Predictions of a model fitted to DFT (not simulated directly):

With ML-r²SCAN, we obtain for Rb₂Bi(ClO₄)₅ (P1̄, #2) a conduction-band effective mass of 11.7 m₀.